Estimates from a network trained on simulations for materials that may not exist (not simulated directly):

ML-r2SCAN+rVV10 run on ordered CdSiSe0.5S2.5 (101) surface (space group I-42d) finished: surface energy = 0.5 J/m2
ML-r2SCAN meta-GGA run on C18H14MnN8O4 (space group P-1) (remark: without LO-TO splitting) finished: top optical phonon = 3294 cm-1
ML-r2SCAN meta-GGA run on stack with a mixed oxide of thulium (50%) and tin (50%) between amorphous SiO2 and amorphous HfO2 (remark: a learned potential made the glass; this method failed a lab check; the HfO2 is largely crystalline) finished: threshold shift = -0.14 V
ML-r2SCAN meta-GGA run on Zn2SeO (space group P-4m2), at 300 K finished: isotopically pure lattice thermal conductivity = 14 W/(m K)
ML-r2SCAN meta-GGA run on Mg6WZn5 (space group Cmmm) finished: energy of formation = 0.1 eV/atom
ML-r2SCAN+rVV10 with HSE06 band edges run on ordered ZnTe0.75S0.25 (space group Pmn21), Te-on-Zn antisite defect (Te_{Zn}) (remark: further charges may be stable) finished: transition level above valence band (+1/0) = 0.5 eV
ML-r2SCAN meta-GGA run on PbCd(BO3)2 (space group R-3) finished: static permittivity = 11
ML-r2SCAN meta-GGA run on YVPt6 (103) surface (space group P4/mmm) finished: surface energy = 1.9 J/m2
ML-r2SCAN meta-GGA run on Y3Mg3N (space group Fd-3m) finished: phonon-limited resistivity at 300 K = 119 μΩ cm
ML-HSE06 hybrid DFT run on a-As49Si18S28Se5 (remark: a learned potential made the glass) finished: predicted gap without tail states = 2.3 eV
ML-r2SCAN+rVV10 run on K2S(111) (Fm-3m) grown on HoAs(100) (Fm-3m) (remark: this method failed a lab check) finished: work of separation = 0.3 J/m²
ML-r2SCAN+U run on Ca2Co(PO4)2 (space group P21/c) finished: energy of formation = -2.8 eV/atom
ML-r2SCAN with hybrid band edges run on Ga0.7Nb0.3O1.8/GaN (remark: a learned potential made the glass; this method failed a lab check) finished: electron barrier = 1.2 eV
ML-HSEsol run on MgCN2 (space group Pnnm) (remark: without LO-TO splitting) finished: top optical phonon = 2237 cm-1
ML-HSE06 hybrid DFT run on Pt2NiSn (space group P21/c) finished: predicted band gap = 0.0 eV
ML-r2SCAN+rVV10 run on amorphous Mg55B23Fe22 oxide (remark: a learned potential made the glass) finished: density = 3.3 g/cm³
an ML model of a learned potential run on a-Ga32S53Te15 finished: density = 3.7 g/cm³
ML-HSE06 + spin-orbit coupling run on In0.75Ga0.25As/In0.25Al0.75Sb on GaSb(001) (remark: this method failed a lab check) finished: electron barrier from the first layer into the second = 1.4 eV
ML-r2SCAN meta-GGA run on ZrO2 covered by GaLu, interfacial oxygen 4.5 nm⁻² (remark: a learned potential made the glass) finished: unrelaxed work of separation = 4.3 J/m²
ML-r2SCAN with HSE06 band edges run on CrSi contact on H-terminated diamond(001) (remark: this method failed a lab check) finished: electron barrier = 4.9 eV
ML-r2SCAN meta-GGA run on Al2O3 covered by Al3La (remark: a learned potential made the glass; this method failed a lab check) finished: effective work function = 3.5 eV
ML-r2SCAN with HSE06 band edges run on ZrSiO4 (space group I41/amd), native Zr interstitial (Zr_{i}) (remark: further charges may be stable) finished: transition level above valence band (+1/0) = 5.3 eV
ML-r2SCAN+rVV10 with HSE06 band edges run on 1L GaTe in contact with Ni(100) (remark: this method failed a lab check) finished: electron barrier = 0.8 eV
ML-r2SCAN+rVV10 run on CsAsSe2 (space group C2) finished: mean electron mass = 0.8 m_e